Surrogate-model predictions

Pd(001)/B-ended TaB2(0001) interface | ML-predicted r2SCAN+rVV10 (remark: this method has passed no lab check, and failed one on pairs that react) | work of separation: 4 J/m²
hexagonal InN(0001)A on a rhombohedral KYS2(0001) substrate | ML-predicted r2SCAN+rVV10 | work of separation: 0.3 J/m²
monoclinic Nb6C5(021) on a hexagonal AuSn(10-11) substrate | ML-predicted r2SCAN+rVV10 | work of separation: 2.2 J/m²
orthorhombic Ag2SO4(011) on a mullite-type Bi2Al4O9(100) substrate | ML-predicted r2SCAN+rVV10 | work of separation: 1 J/m²
rhombohedral PdCoO2(0001) on a tetragonal Hf3Ge2(110) substrate | ML-predicted r2SCAN+rVV10 | work of separation: 5.4 J/m²
C15 YRh2(111) on a monoclinic MgV2O6(001) substrate | ML-predicted r2SCAN+rVV10 (remark: this method failed a lab check: work of separation) | work of separation: 3.1 J/m²
tetragonal InGaP2(001) [zincblende (100)] on a cubic PbTiO3(100) substrate | ML-predicted r2SCAN+rVV10 | work of separation: 1.3 J/m²
Al(111)/MgCO3(10−14) interface | ML-predicted r2SCAN+rVV10 (remark: this method failed a lab check: a work of adhesion's change between two substrates) | work of separation: 0.4 J/m²
cubic ThN(111) on a rhombohedral KLaTe2(01-12) substrate | ML-predicted r2SCAN+rVV10 (remark: this method failed a lab check: work of separation) | work of separation: 1.1 J/m²
β′-TaRu(110) on a monoclinic Y2SiO5(10-1) substrate | ML-predicted r2SCAN+rVV10 (remark: this method failed a lab check: work of separation) | work of separation: 1.6 J/m²
hexagonal V2AlC(0001) on a cubic LaZn(111) substrate | ML-predicted r2SCAN+rVV10 | work of separation: 3 J/m²
cubic CoSi2(110) on a CsCl-type TlCl(100) substrate | ML-predicted r2SCAN+rVV10 (remark: this method failed a lab check: work of separation) | work of separation: 0.6 J/m²
fcc Cu(111) on an A15 Nb3Au(110) substrate | ML-predicted r2SCAN+rVV10 | work of separation: 3.7 J/m²
hexagonal Ti2AlC(0001) on a tetragonal Sm2O2Te(103) substrate | ML-predicted r2SCAN+rVV10 (remark: this method failed a lab check: work of separation) | work of separation: 2.3 J/m²
antifluorite Rh2P(100) on a cubic CoSi2(111) substrate | ML-predicted r2SCAN+rVV10 | work of separation: 4.6 J/m²
hexagonal SrAg5(10-10) on a trigonal BaZnO2(10-10) substrate | ML-predicted r2SCAN+rVV10 (remark: this method failed a lab check: work of separation) | work of separation: 1.6 J/m²